Crystal & Symmetry & System & Method & Remark & E_vac − E_VBM [eV] \\
\hline
Sr₃In₂P₄(101̄) surface & No. 15 & from the bulk band edges & ML-r2SCAN meta-GGA & - & 3.8 \\
CsHSeO₄(001) surface & No. 14 & from the bulk band edges & ML-r2SCAN meta-GGA & - & 7.2 \\
BaTaNbO₆(0001) surface & No. 143 & from the bulk band edges & ML-r2SCAN meta-GGA & - & 4.9 \\
Er₂O₂Se(101̄3) surface & No. 164 & from the bulk band edges & ML-HSE06 hybrid DFT & 4f levels left out & 5.4 \\
Be₂AlO₂N(010) surface & No. 36 & from the bulk band edges & ML-HSE06 hybrid DFT & - & 7.3 \\
Cs₅SnBiP₂(010) surface & No. 14 & from the bulk band edges & ML-r2SCAN meta-GGA & - & 1.9 \\
CsAs₄O₆I(112̄0) surface & No. 191 & from the bulk band edges & ML-r2SCAN+rVV10 & - & 5.6 \\
NdB3O6 & Pbcn & (021) surface, from the bulk band edges & ML-HSE06 hybrid DFT & 4f levels left out & 8.2 \\